Estimated by a model fitted to DFT

crystal & functional & work of separation [J/m^2] \\
\hline
RuAl(100) covered by TaMoN(001) & surrogate r²SCAN+rVV10 & 4.9 \\